| Compound | Space group | Theory | Remark | Result |
|---|---|---|---|---|
| C₅₉H₄₁ glass (ρ = 2.461 g/cm³) | - | ML-r2SCAN+rVV10 | a learned potential made the glass | formation energy 0.27 eV/atom |
| C14H10Cl4 | Fmmm | ML-r2SCAN+rVV10 | - | bulk modulus 12.9 GPa |